Approximate values from a learned model for possibly hypothetical materials (not first-principles results)

When CoNi in Immm is calculated with ML-r²SCAN, the ρ_0λ product is 6.5 ×10⁻¹⁶ Ω m².
When monoclinic ZnRh₃Ir in P2₁/m is calculated with ML-r²SCAN, the ρ_0λ product is 11.8 ×10⁻¹⁶ Ω m².
We ran ML-r²SCAN on tetragonal V₄MoRu₅ in P4/mmm and found that its ρ_0λ product is 9.1 ×10⁻¹⁶ Ω m².
When tetragonal Ti₅Mn in P4/mmm is calculated with ML-r²SCAN, the ρ_0λ product is 13.2 ×10⁻¹⁶ Ω m².